Machine-learning estimates, not calculations

Calculations on I4/mcm Mo2B(001) on Cmcm ScGe(111) with ML-predicted r2SCAN+rVV10 yield a separation work of 3.5 J m-2.
Calculations on the fcc Cu(100)/monoclinic MgV₂O₆(10-1) interface with ML-predicted r2SCAN+rVV10 (remark: this method failed a lab check: work of separation) yield a separation work of 1.1 J m-2.
With ML-predicted r2SCAN+rVV10, we obtain for the cubic HoTl(110)/rhombohedral RbLuO₂(10-14) interface (remark: this method failed a lab check: work of separation) a separation work of 1 J m-2.
Calculations on the tetragonal PaAs₂(001)/fcc Al(111) interface with ML-predicted r2SCAN+rVV10 yield a separation work of 1.3 J m-2.
Calculations on the rutile RuO₂(100)/monoclinic Pd₇Se₂(001) interface with ML-predicted r2SCAN+rVV10 yield a separation work of 1.3 J m-2.
With ML-predicted r2SCAN+rVV10, we obtain for Pna21 BeSiN2(010) on Pnma GeS(100) a separation work of 0.7 J m-2.
With ML-predicted r2SCAN+rVV10, we obtain for the L12 CuAu₃(100)/tetragonal Hf₃Te₂(001) interface a separation work of 1 J m-2.
With ML-predicted r2SCAN+rVV10, we obtain for the hexagonal Pt₂Ge(11-21)/orthorhombic ScGe(001) interface a separation work of 3.2 J m-2.
With ML-predicted r2SCAN+rVV10, we obtain for the tetragonal ScPO₄(100)/cubic K₂SiF₆(111) interface a separation work of 0.3 J m-2.
Calculations on the C15 YPt₂(110)/α-CdP₂(100) interface with ML-predicted r2SCAN+rVV10 (remark: this method failed a lab check: work of separation) yield a separation work of 2.1 J m-2.
Calculations on the C15 YRh₂(110)/orthorhombic Sr₂SnS₄(100) interface with ML-predicted r2SCAN+rVV10 (remark: this method failed a lab check: work of separation) yield a separation work of 2.1 J m-2.
Calculations on P41212 Ti5Si4(001) on Fm-3m RbH(100) with ML-predicted r2SCAN+rVV10 (remark: this method failed a lab check: work of separation) yield a separation work of 1.1 J m-2.